Estimates, from a fitted model

For each compound: ML-estimated formation energy [eV/atom]; ML-estimated characteristic Debye temperature [K]; ML-estimated Young modulus [GPa]; ML-estimated thermal conductivity [W/(m K)]; ML-estimated volume modulus [GPa]
Al2Fe2H8O16Te3 | -1.55, 407, 81, 1.94, 59
Ca0.8Sr0.2Br2 | -2.36, 174, 25.3, 1.00, 21.1
Br10Co3Ir | -0.59, 135, 22.0, 1.13, 14.6
AgPd2Si | -0.43, 256, 123, 36.1, 153
CCs | -0.02, 123, 15.2, 1.55, 14.7
Hf4I3 | -0.73, 170, 57, 2.66, 40.8
Cs3NdF6 | -3.49, 177, 28.6, 0.87, 27.8
In2Mo3O15Sr6 | -2.63, 419, 154, 2.07, 129
Mg2O8Ti3 | -3.25, 656, 217, 5.1, 155
Mn0.99Zn0.01O | -2.00, 509, 147, 7.6, 153
S2Tm | -1.92, 303, 119, 2.56, 92
CrGe2 | -0.04, 467, 206, 3.87, 118
Ge2Yb | -0.61, 261, 95, 14.2, 69
F3Ni | -1.85, 394, 80, 4.45, 37.7
Cl6MgNa4 | -2.16, 291, 32.2, 1.73, 24.6
AlMo2 | -0.20, 501, 281, 24.8, 208